formula, symmetry, case, method, remark, result
amorphous W74Fe26 oxynitride with 82% N, -, -, ML-r2SCAN with HSE06's shift, a learned potential made the glass; this method failed a lab check, predicted Tauc gap 2.73 eV
Pb3ZrO8, P2/c, -, ML-DFT (r2SCAN), -, shear modulus 54 GPa
tetragonal InPt6Sn, "P4/mmm, No. 123", -, ML-DFT (r2SCAN), -, bulk modulus 220 GPa
C8H8CdN4S2, C2/c, (11-1) surface, ML-r2SCAN+rVV10, -, ionization potential 6.11 eV
cubic Ir2Y, "Fd-3m, No. 227", -, ML-DFT (r2SCAN), -, bulk modulus 213 GPa
amorphous As47Si53, -, -, ML-hybrid DFT (HSE06), a learned potential made the glass, predicted gap without tail states 2.00 eV
cubic NaBr(100)/orthorhombic BiInO3(110) junction, -, -, ML-r2SCAN+rVV10 with HSE06 band edges, -, valence offset (film less substrate) -0.47 eV
orthorhombic GaPt5Fe2, "Pbam, No. 55", (201)-oriented surface, an ML model of the study of adsorption in HSE06+D4 (starting from r2SCAN's structures), -, adsorption energy of H by HSE06+D4 -0.74 eV
trigonal Er2O2Se(0001) covered by rhombohedral Bi2Te3(0001), -, -, ML-r2SCAN+rVV10, this method failed a lab check, work of separation 0.32 J/m²
Tl3USn2Se6, C2/m, -, ML-r2SCAN+rVV10, -, predicted band gap 0.68 eV
MgCoSi3, Cmmm, "neutral Si vacancy, Si-rich", ML-DFT (r2SCAN), -, formation energy 1.60 eV
Tl(10-10) contact to single-layer arsenene, -, -, ML-r2SCAN+rVV10, -, unrelaxed work of separation 0.42 J/m²
monoclinic Pd3VTa2O6, "C2, No. 5", -, ML-TASK, -, predicted band gap 0.00 eV
tetragonal In3CeTe2, "I4/mmm, No. 139", (110)-oriented surface, ML-RPBE, -, adsorption energy of OH by RPBE -0.82 eV
tetragonal LaSeO4F, "P-421c, No. 114", -, ML-DFT (r2SCAN), -, static dielectric constant 9.1
rhombohedral Be2Ti6C7, "R-3m, No. 166", (11-26)-oriented surface, ML-DFT (r2SCAN), -, surface energy 2.05 J/m²
tetragonal TiBaAs2, "I4/mmm, No. 139", -, ML-r2SCAN+rVV10, -, formation energy -1.15 eV per atom
Sr2TeF2, I4/mmm, Br on Te's site, ML-hybrid DFT (HSE06), further charges may be stable, transition level above valence band (+1/0) 2.96 eV
crystalline RuW/a-SiO2 gate stack, -, -, ML-DFT (r2SCAN), a learned potential made the glass, unrelaxed work of separation 1.52 J/m²
Mg2SnSiP4, I-4, "Y on Mg's site, in the growth that favours it most", ML-r2SCAN with HSE06 band edges, further charges may be stable, formation energy with Fermi level in mid gap 1.45 eV
Sc on AlGaAs2(110), -, -, ML-DFT (r2SCAN), -, interface energy -2.48 J/m²
rhombohedral CdZnZr10Sb4, "R-3m, No. 166", -, ML-r2SCAN+rVV10, -, shear modulus 59 GPa
tetragonal In3LiSb2Te2, "P-4m2, No. 115", Ni incorporated on the Li sublattice, ML-r2SCAN with HSE06 band edges, further charges may be stable, transition level above valence band (+1/0) 0.49 eV
tetragonal UMg3N4, "I4/mmm, No. 139", -, ML-DFT (r2SCAN), -, hole mass 1.23 m_e
Pb(100) contact to single-layer PbI2, -, -, ML-r2SCAN+rVV10 with HSE06 band edges, this method failed a lab check, electron barrier -0.24 eV
tetragonal PdNi2CuTi5Sc3, "P4/mmm, No. 123", -, ML-DFT (r2SCAN), -, plasma frequency 2.99 eV
81.7TiO2–13.6PbO–4.7B2O3 glass (mol%), -, -, ML-r2SCAN with HSE06's shift, a learned potential made the glass; this method failed a lab check, predicted Tauc gap 3.82 eV
amorphous Ge30Sb18Se52, -, -, ML-DFT (r2SCAN), a learned potential made the glass, static dielectric constant 21.0
Pb-ended tetragonal perovskite-type PbTiO3(100) with a TiN(001) overlayer, -, -, ML-r2SCAN+rVV10 with HSE06 band edges, -, electron barrier 0.48 eV
Pt(001) on Na2O(111) (antifluorite structure), -, -, ML-r2SCAN+rVV10 with HSE06 band edges, -, electron barrier 2.57 eV
cubic CoFe2Si, "F-43m, No. 216", (100)-oriented surface, ML-DFT (r2SCAN), -, surface energy 2.57 J/m²
LiNb6AlBi8O28, P1, -, ML-hybrid DFT (HSE06), -, electronic permittivity 5.44